Estimates only: a machine-learned model predicted what each named method would give, and no value below is a calculation or measurement. Some random noise has been added.

If you need the binding energy of the complex for neutral defects (positive means attraction) for interstitial Al next to interstitial Pd in 2H-MoS2 (P63/mmc), ML-predicted HSE06 gives 0.92 eV.
Note on a layer of Ir(001) on a substrate of Li2SiO3(100) (lithium metasilicate type) with N at 1/3 monolayer coverage sandwiched between them (remark: not checked against measurements): work of separation after relaxation with ML-predicted r2SCAN is 0.16 J m⁻².
Within ML-predicted r2SCAN, the bulk-to-interface transfer energy (dopant energy at the best interface site minus that in the semiconductor) for TiB2 on Si(111) with one B atom in place of a host Si atom at the interface (remark: an idealized interface) comes to about -0.44 eV.
The ML-predicted HSE06 number for the binding energy of the complex for neutral pair from neutral constituents (isolated defects minus complex) of the (Ni_Hf–Mg_Hf) defect complex in m-HfO₂ is 0.63 eV.
The ML-predicted r2SCAN prediction for the film-substrate work of separation (including relaxation, with the impurity remaining on the surface where it is more stable) of the V(110)/V-ended V2AlC(0001) (211 MAX type) boundary decorated with 12.2 atoms/nm² of H (remark: not checked against measurements) is 3.85 J m⁻².
Turning to a copper–niobium defect pair (Cu_Sn–Nbᵢ) in α-SnO (P4/nmm), the ML-predicted HSE06 binding energy (positive if they attract) (between neutral defects) amounts to about 0.6 eV.
Checked the ML-predicted r²SCAN+rVV10 relaxed separation work for Ni(111) deposited over H at a coverage of 0.50 ML on VN(110) (rock salt type) (remark: this method has passed no lab check, and failed one on pairs that react) and got 2.44 J m⁻².
In the case of the S–In complex (SSi–InSi) in elemental silicon, the complex binding energy (positive if bound) for neutral pair from neutral constituents from ML-predicted HSE06 is 2.1 eV.
Next is an interface between AuGa and Ge(110) containing Si occupying one Ge site (remark: an idealized interface), where ML-predicted r2SCAN puts the segregation energy (final minus initial energy as the dopant leaves the semiconductor interior for the best interface site) at -0.51 eV.
Entry for Te on Ge's site next to interstitial Mn in diamond-cubic Ge (Fd-3m): ML-predicted HSE06 binding energy (positive if they attract) (between neutral defects) = 0.93 eV.
Turning to an interface holding 13.8 atoms of Cl per square nanometre between Ru(0001) and La2SiO5(-101) (X1 oxyorthosilicate type) (remark: not checked against measurements), the ML-predicted r2SCAN interfacial work of separation (both surfaces relaxed, impurity retained by the one that binds it more strongly) amounts to about 0.5 J m⁻².
The ML-predicted HSE06 functional places the stepwise interstitial binding energy for the Ru_i defect trapped by the vacancy-centred CV cluster in diamond cubic elemental silicon (remark: all defects neutral) at about 4.6 eV.
For a system consisting of the Ag(111)/RuO2(110) (rutile type) interface with 6.8e14 atoms/cm² of H (remark: not checked against measurements), the ML-predicted r2SCAN relaxed work of separation is 0.55 J m⁻².
For the Cd(0001)/LiNbO3(11-20) (lithium niobate type) boundary decorated with 8.6 atoms of F per square nanometre (remark: this method failed a lab check: a work of adhesion's change between two substrates), the ML-predicted r²SCAN+rVV10 work of separation after relaxation is 1.0 J m⁻².
ML-predicted r2SCAN puts the dopant segregation energy (positive if the dopant prefers the semiconductor interior to every interface site) for one F atom in an interstitial position at the Si(001) face beneath a layer of Ta2B (relaxed from COD 1511330) (remark: an idealized interface) at -1.10 eV.
For a complex of Ge on the Ga site and interstitial Cr in ZnGaInO4 (P2/m, monoclinic, chemically ordered alloy), we find the ML-predicted HSE06 E_bind (positive means attraction) for neutral pair from neutral constituents to be about -0.3 eV.
With the ML-predicted r2SCAN functional, the relaxed separation energy per unit area for Bi(0001) on Mo2N(100) (anti-anatase type) with 1.1e15 atoms/cm² of C between them (remark: not checked against measurements) works out to about 0.1 J m⁻².
